Surrogate-model predictions

{"formula": "beta-silicon nitride", "case": "Be_Si–Be_Si center", "xc": "surrogate HSE06", "remark": "shallow levels aren't counted", "(3-/4-) charge transition level above the VBM [eV]": 3.01}
{"formula": "m-zirconium dioxide", "case": "Fᵢ–Nᵢ center", "xc": "ML-HSE06", "remark": "shallow levels aren't counted", "(1+/0) charge transition level above the VBM [eV]": 2.22}
{"formula": "bixbyite indium(III) oxide", "case": "pair made of an O vacancy and vanadium at an interstitial site", "xc": "ML-predicted HSE06", "remark": "shallow levels aren't counted", "(2+/1+) charge transition level above the VBM [eV]": 2.18}
{"formula": "HfZrO4", "sg": "Pc", "case": "Mn on Zr's site next to Ti on Hf's site, an ordered alloy", "xc": "ML-HSE06", "remark": "shallow levels aren't counted", "(2+/1+) charge transition level above the VBM [eV]": 0.63}
{"formula": "α-gallium nitride", "case": "Ta_Ga–Zn_Ga center", "xc": "estimated HSE06", "remark": "shallow levels aren't counted", "(1+/0) charge transition level above the VBM [eV]": 2.96}
{"formula": "sinoite (disilicon dinitride oxide)", "case": "S_O–Sr_Si center", "xc": "ML-predicted HSE06", "remark": "shallow levels aren't counted", "(1+/0) charge transition level above the VBM [eV]": 1.68}
{"formula": "corundum (aluminum oxide)", "case": "B_Al–Hᵢ center", "xc": "ML-predicted HSE06", "remark": "shallow levels aren't counted", "(2+/1+) charge transition level above the VBM [eV]": 0.19}
{"formula": "wurtzite zinc oxide", "case": "Te_O–V_Zn center", "xc": "estimated HSE06", "remark": "shallow levels aren't counted", "(1+/0) charge transition level above the VBM [eV]": 1.16}
{"formula": "cubic diamond (carbon)", "case": "As_C–Se_C center", "xc": "ML-predicted HSE06", "remark": "shallow levels aren't counted", "(3+/2+) charge transition level above the VBM [eV]": 1.11}
{"formula": "2H-tungsten disulfide", "case": "Cl_S–Crᵢ center", "xc": "ML-estimated HSE06", "remark": "shallow levels aren't counted", "(2+/1+) charge transition level above the VBM [eV]": 0.35}
{"formula": "zinc-blende gallium phosphide", "case": "Mg_Ga–V_Ga center", "xc": "ML-predicted HSE06", "remark": "shallow levels aren't counted", "(0/1-) charge transition level above the VBM [eV]": 0.76}
{"formula": "baddeleyite-type hafnia", "case": "Ag_Hf–As_Hf center", "xc": "ML-estimated HSE06", "remark": "shallow levels aren't counted", "(1+/0) charge transition level above the VBM [eV]": 0.68}
{"formula": "β-Ga2O3", "sg": "C2/m", "case": "P on O's site next to interstitial vanadium (V, which isn't a vacancy)", "xc": "ML-estimated HSE06", "remark": "shallow levels aren't counted", "(2+/1+) charge transition level above the VBM [eV]": 2.58}
{"formula": "α-quartz SiO2", "sg": "P3221", "case": "C on O's site next to interstitial O", "xc": "ML-HSE06", "remark": "shallow levels aren't counted", "(2-/4-) charge transition level above the VBM [eV]": 7.21}
{"formula": "fluorite calcium fluoride", "case": "Mn_Ca–W_Ca center", "xc": "estimated HSE06", "remark": "shallow levels aren't counted", "(1-/2-) charge transition level above the VBM [eV]": 8.44}
{"formula": "4H-SiC", "sg": "P63mc", "case": "Cl on C's site next to Pt on Si's site", "xc": "ML-estimated HSE06", "remark": "shallow levels aren't counted", "(3+/2+) charge transition level above the VBM [eV]": 0.02}
{"formula": "zircon-type hafnium silicate", "case": "Al_Hf–Mo_Hf center", "xc": "estimated HSE06", "remark": "shallow levels aren't counted", "(3-/4-) charge transition level above the VBM [eV]": 6.98}
{"formula": "h-boron nitride", "case": "B_N–Ti_B center", "xc": "ML-predicted HSE06", "remark": "shallow levels aren't counted", "(1+/0) charge transition level above the VBM [eV]": 1.94}